Source of all values: a machine-learned model estimating the named method's output, not calculations or measurements. Some random noise has been added.

Here the pairwise binding energy for the Fe_Al substitutional defect immediately neighbouring O substituting for As in AlAs (remark: all defects neutral) is given by ML-estimated HSE06 as about 0.8 eV.
As for an extra O atom between lattice sites and substitutional Zn on the Ge site on neighbouring sites in rutile GeO2, the complex binding energy (sum of the two neutral formation energies minus that of the neutral pair) with ML-estimated HSE06 comes out at 1.0 eV.
Based on ML-estimated HSE06, the pair stabilization energy (energy saved by combining two neutral defects into a neutral complex) for the nearest-neighbour pair of Na at a site normally held by Hf and one P atom in place of a host O atom in hafnon, HfSiO4 is estimated at 5.42 eV.
We report the ML-estimated HSE06 binding energy (energy released when two neutral defects form a neutral pair) for one W atom adsorbed on the sheet in the first coordination shell of a single Mn adatom in monolayer MoSe2 as about 2.1 eV.
With exchange and correlation described by ML-estimated HSE06, the defect-pair binding energy for an extra Ag atom on the monolayer directly beside O at a site normally held by S in monolayer MoS2 (remark: all defects neutral) is about 0.84 eV.
If ML-estimated HSE06 is used for a defect pair in bixbyite In2O3 with a single Pd atom replacing In next to O at an interstitial site, the resulting binding energy (energy released when two neutral defects form a neutral pair) is about -0.62 eV.
Note on the F-on-S substitution in the first coordination shell of an extra Cr atom on the monolayer in monolayer WS2: neutral-pair binding energy with ML-estimated HSE06 is about 2.73 eV.
With ML-estimated HSE06, the binding energy (cost of moving the two defects far apart, all species neutral) for GaSb (F-43m) containing the Hf interstitial and interstitial Ru as nearest neighbours is 1.8 eV.
The ML-estimated HSE06 data give the binding energy (cost of moving the two defects far apart, all species neutral) for the first-neighbour pair formed by Mg on the Cd sublattice and Mo at an interstitial site in zinc-blende CdTe as 0.5 eV.
The ML-estimated HSE06 number for the neutral-pair binding energy of an extra Hf atom between lattice sites and a single Cr atom replacing Si side by side in Si2N2O is 5.7 eV.
The ML-estimated HSE06 value of the binding energy (separated minus paired, all defects neutral) for a complex of interstitial Sc and the In-on-Hf substitution at nearest-neighbour separation in hafnon, HfSiO4 is 6.8 eV.
The ML-estimated HSE06 value of the pair binding energy (energy of the isolated neutral defects minus that of the neutral pair) for the first-neighbour pair formed by an adsorbed Fe atom and a single Ru atom replacing W in monolayer WSe2 is 2.61 eV.
